Lu on O-terminated diamond(111) was studied in ML-DFT (r2SCAN), where its interface energy equals -7.06 J/m².

Within ML-DFT (r2SCAN), 4H-SiC (000-1) covered by InBi is found to have an interface energy of 1.85 J/m².

Within ML-DFT (r2SCAN), CaBi2 on BeTe(110) is found to have an interface energy of -0.52 J/m².

Pt3Te4 on AlAs(110) was studied in ML-DFT (r2SCAN), where its interface energy equals 0.48 J/m².

SiGe (001) covered by TiIr3 was studied in ML-DFT (r2SCAN), where its interface energy equals 0.20 J/m².

AlN (0001) covered by TaNi2 was studied in ML-DFT (r2SCAN), where its interface energy equals 2.56 J/m².

CdS (0001) covered by ErPt2 was studied in ML-DFT (r2SCAN), where its interface energy equals -0.32 J/m².

Within ML-DFT (r2SCAN), 6H-SiC (0001) covered by LaS is found to have an interface energy of 2.13 J/m².